These calculated values have been blurred a little, so none is exact

approximate DFT-r2SCAN run on yttrium aluminum oxide Y₃Al₅O₁₂ [Ia3̄d, #230], silicon diffusing interstitially, garnet, charge state +2 (remark: 1 of the search's elastic bands or relaxations gave no result, which could hide a lower path; In r2SCAN a form with the displaced host atom further from the guest, or the host further rearranged, lies up to 0.4 eV below the lowest compact form) finished: migration barrier for 3D percolation = 0.9 eV
approximate DFT-r2SCAN run on Al2O3 [R-3c], N migration by the vacancy mechanism, corundum, on O's site, paired with a vacancy of O, charge +1 finished: migration barrier for 3D percolation = 2.82 eV
approximate DFT-r2SCAN run on SnO2 [P42/mnm], Br migration by the interstitial mechanism, rutile, charge -1 (remark: In r2SCAN a form with the displaced host atom further from the guest, or the host further rearranged, lies up to 0.5 eV below the lowest compact form) finished: migration barrier along [0 0 1] = 0.38 eV
approximate DFT-r2SCAN run on C1 Si1 [P6₃mc, #186], fluorine diffusing interstitially, 4H, charge state -1 finished: 2D migration barrier in the (0 0 1) plane = 2.7 eV
approximate DFT-HSE06 run on zinc sulfide ZnS [F4̄3m, #216], tantalum diffusing interstitially, zinc-blende, charge state +2, unpaired electrons: 3 (remark: If the spin changes on the way, to 1 unpaired electrons, the barrier in r2SCAN could be as low as 1.21 eV; If the spin changes on the way, to 1 unpaired electrons, the barrier in HSE06 could be as low as 1.48 eV) finished: migration barrier for 3D percolation = 2.24 eV
approximate DFT-HSE06 run on indium oxide In₂O₃ [Ia3̄, #206], tungsten diffusing interstitially, bixbyite, charge state +4 (remark: In r2SCAN a form with the displaced host atom further from the guest, or the host further rearranged, lies up to 1.2 eV below the lowest compact form; If the spin changes on the way, to 2 unpaired electrons, the barrier in r2SCAN could be as low as 1.58 eV; If the spin changes on the way, to 2 unpaired electrons, the barrier in HSE06 could be as low as 1.50 eV) finished: migration barrier for 3D percolation = 1.77 eV
approximate DFT-HSE06 run on molybdenum sulfide MoS₂ [P6₃/mmc, #194], cobalt diffusing interstitially, bulk 2H, charge state +1, unpaired electrons: 2 finished: 2D migration barrier in the (0 0 1) plane = 0.5 eV
approximate DFT-r2SCAN run on Al [Fm3̄m, #225], migration of the Si_Al–V_Al pair, fcc finished: migration barrier for 3D percolation = 0.62 eV
approximate DFT-HSE06 run on Si [Fd-3m], Se migration by the vacancy mechanism, diamond-cubic, on Si's site, paired with a vacancy of Si, charge 0, unpaired electrons: 2 (remark: If the spin changes on the way, to 0 unpaired electrons, the barrier in r2SCAN could be as low as 2.00 eV; If the spin changes on the way, to 0 unpaired electrons, the barrier in HSE06 could be as low as 2.01 eV) finished: migration barrier for 3D percolation = 2.1 eV
approximate DFT-r2SCAN run on aluminum arsenide AlAs [F4̄3m, #216], migration of the S_As–V_As pair, zinc-blende, charge state -2 finished: migration barrier for 3D percolation = 3.01 eV
approximate DFT-HSE06 run on GaN [P63mc], Ru migration by the interstitial mechanism, wurtzite, charge +2 (remark: At the highest saddle the closed shell isn't the lowest electronic state; If the spin changes on the way, to 2 unpaired electrons, the barrier in r2SCAN could be as low as 2.25 eV; If the spin changes on the way, to 2 unpaired electrons, the barrier in HSE06 could be as low as 2.46 eV) finished: 2D migration barrier in the (0 0 1) plane = 3.11 eV
approximate DFT-r2SCAN run on calcium fluoride CaF₂ [Fm3̄m, #225], sulfur diffusing interstitially, fluorite-type, charge state -2 (remark: r2SCAN's barrier changed by -0.87 eV from the smaller supercell to the larger, so it may not be converged in the cell's size; In r2SCAN a form with the displaced host atom further from the guest, or the host further rearranged, lies up to 0.8 eV below the lowest compact form; The lowest form's or the saddle's largest moves, in the smaller cell and then in HSE06, add up to over 0.8 Å, so HSE06's value is less sure) finished: 2D migration barrier in the (1 1 1) plane = 0.21 eV
approximate DFT-r2SCAN run on magnesium oxide MgO [Fm3̄m, #225], palladium diffusing interstitially, rock-salt, charge state 0 finished: migration barrier for 3D percolation = 0.58 eV
approximate DFT-r2SCAN run on YF3 [Pnma], S migration by the interstitial mechanism, orthorhombic, charge +2 finished: migration barrier along [0 1 0] = 1.55 eV
approximate DFT-r2SCAN run on Rh [Fm-3m], In migration by the vacancy mechanism, fcc, on Rh's site, paired with a vacancy of Rh finished: migration barrier for 3D percolation = 1.7 eV
approximate DFT-r2SCAN run on Pt [Fm3̄m, #225], migration of the Mn_Pt–V_Pt pair, fcc (remark: In r2SCAN the guest polarises the host, so that the supercell has 16 Bohr magnetons at the lowest form, and 8 at the saddle) finished: migration barrier for 3D percolation = 1.65 eV